Estimates from a network trained on simulations for materials that may not exist.

formula; space group; system; method; remark; result
Ag; Fm-3m; dilute Bi solute; ML-r²SCAN; -; heat of solution from its element 0.58 eV
film of Ge(110) on Sc2S3(001); -; -; ML-r2SCAN+rVV10; this method failed a lab check; work of separation 0.99 J/m²
Ba2SiO4(011); Pnma; -; ML-r2SCAN+rVV10; -; surface energy 0.95 J/m²
Ra6Te2Se3S; C2/m; -; ML-r2SCAN+rVV10; -; formation energy -2.17 eV per atom
Hf3Sc electrode on a-HfSiO4; -; -; ML-r²SCAN; "a learned potential made the glass; this method failed a lab check"; effective work function 3.80 eV
non-crystalline Al0.45Hf0.31La0.24O1.66; -; -; ML-r2SCAN+rVV10; a learned potential made the glass; Young's modulus 120 GPa
TiZr8; I4/mmm; Ti–Zr exchange defect, charge: 0; ML-r²SCAN; -; energy to exchange two nearby atoms -0.19 eV
Al4Si4PdPt2(121); Ibam; -; ML-RPBE; -; adsorption energy of O by RPBE -1.43 eV